1. ZnGaAlSe4 (space group I-4): ML-r²SCAN+rVV10 and r²SCAN strongest infrared line's intensity 568 km/mol
2. ZnSe (space group P6_3/mmc), selenium vacancy (V_Se), under the most favorable growth conditions for the defect: ML-r²SCAN+rVV10 with HSE06 band edges (remark: further charges may be stable) formation energy with Fermi level at valence band top (charge 0) 1.55 eV
3. BiTlO3 (space group Pna2_1), hydrogen in an interstitial position (H_i), under the most favorable growth conditions for the defect: ML-r²SCAN with HSE06 band edges (remark: further charges may be stable) formation energy with Fermi level at valence band top (charge -1) 3.51 eV
4. Sr6Co3RuO12 (space group R32): ML-r²SCAN+U shifted to the HSE06 gap onset of direct absorption at 10 per μm 2.57 eV
5. TiNbSbO6 (space group P3): ML-r²SCAN+U gap slope with pressure -59 meV/GPa
6. Ta3Co (space group P4/mmm): ML-r²SCAN reflectance (650 nm) 60.1 %
7. Mg5Al4Co (space group P4/mmm): ML-r²SCAN (remark: probably metallic, and in good metals electrons carry most of the heat) minimum lattice thermal conductivity 1.08 W/(m K)
8. K5NiCo3Si3O12 (space group Pc): ML-r²SCAN+U lead of parallel spins over the best other order -7 meV per magnetic atom
9. YNb3Ni2W10 (space group Pmma): ML-r²SCAN width of hyperbolic range 0.000 eV
10. C24H32AgN4O6 (space group P-1): ML-r²SCAN+rVV10 shifted to the HSE06 gap onset of direct absorption at 10 per μm 4.29 eV
11. CuCrTiO4 (space group P2_1), 300 K: ML-r²SCAN+U median free path (heat carriers) 18.3 nm
12. CaPd6Zn (space group P4/mmm): ML-r²SCAN interband ε2 (0.75 eV) 43.2